Surrogate-model predictions

surrogate r²SCAN+rVV10 gives R-3m Y2C(10-14) on P63mc InN(10-10) (remark: this method failed a lab check: work of separation) an ideal work of separation of 2.42 J/m2.